- interface of MgS₀.₉₃₇₅Se₀.₀₆₂₅ with In₀.₆₂₅Ga₀.₃₇₅P on a (001) In₀.₄₃₇₅Ga₀.₅₆₂₅P substrate: ML-HSE06+SOC (remark: this method failed a lab check) hole barrier from the first layer into the second layer -1.94 eV
- Ca₃Au₂Ge₃O₁₂ in Ia3̄d: ML-r2SCAN meta-GGA incompressibility 119 GPa
- Ge/Al0.125Ga0.875As0.875P0.125 on GaAs(001): ML-HSE06+SOC (remark: this method failed a lab check) electron barrier from the first layer into the second layer 0.13 eV
- SrZr0.5Sn0.5O3/BaSnO3 on GdScO3(001): an ML model of a dielectric-dependent hybrid+SOC (remark: this method failed a lab check) hole barrier from the first layer into the second layer 0.04 eV
- a-Al₀.₅₃Ta₀.₄₇O₁.₉₇: ML-r2SCAN+rVV10 (remark: a learned potential made the glass) density 5.85 g/cm3
- Au₂SbSe₃ in P3̄m1: ML-r2SCAN+rVV10 formation energy from the elements -0.07 eV atom⁻¹
- amorphous Si85Ti15 oxynitride with 29% N: ML-r2SCAN meta-GGA (remark: a learned potential made the glass) formation energy per atom (ΔEf) -2.31 eV atom⁻¹
- R-3c GaF3(01-12) on Pnma NdGaO3(100): ML-r2SCAN+rVV10 with HSE06 band edges (remark: 4f levels left out) hole barrier from the film into the substrate -2.78 eV
- NaHoF₄ in P1̄: ML-r2SCAN meta-GGA (remark: without LO-TO splitting) maximum zone-center phonon frequency (no LO-TO splitting) 483 cm⁻¹
- a-Te₀.₄₁Ge₀.₃₅In₀.₁₇Sn₀.₀₇: ML-r2SCAN+rVV10 (remark: a learned potential made the glass) formation energy per atom (E_form) -0.04 eV atom⁻¹
- interface of MgS₀.₆₂₅Te₀.₃₇₅ with GaAs₀.₃₇₅Sb₀.₆₂₅ on a (001) InP substrate: ML-HSE06+SOC (remark: this method failed a lab check) electron barrier from the first layer into the second layer -0.61 eV
- YFeO₃(100)/HfSiO₄(101) heterostructure: ML-r2SCAN+rVV10 with HSE06 band edges hole barrier from the film into the substrate 0.54 eV